# Properties predicted by machine learning

At the ML-DFT-r2SCAN level, tetragonal Al2Cr3AgTeBrO14 (I-4, #82) shows a hole density-of-states effective mass of 17.2 mₑ.
At the ML-r2SCAN+SOC level, orthorhombic cesium magnesium neptunium telluride CsMgNpTe3 (Cmcm, #63) shows an α (VB spin splitting) of 0.0000 eV Å.
According to ML-DFT-r2SCAN, orthorhombic Mo2IrPd intermetallic (Pmm2, #25) has a r.m.s. Fermi speed of 5.47 ×10⁵ m/s.
According to ML-DFT-r2SCAN, tetragonal Na6SiO4(SeO4) (I4_1/amd, #141) (at 300 K) has a lattice thermal diffusivity of 0.71 mm²/s.
According to ML-DFT-r2SCAN, NaLaSi2O6 (C2221) has a TD of 460 K.
At the ML-DFT-r2SCAN level, Ac6RuW2O18 (Pmn21) shows a predicted minimum direct band gap with spin-orbit coupling of 0.78 eV.
According to ML-DFT-r2SCAN, cubic barium hexafluoropalladate(IV) (Fm-3m, #225) has a me* (DOS) of 6.6 mₑ.
According to ML-r2SCAN+U, ZnCa3F8 (C222) (at 300 K) has a frequency at 90% cumulative lattice thermal conductivity of 193 cm-1.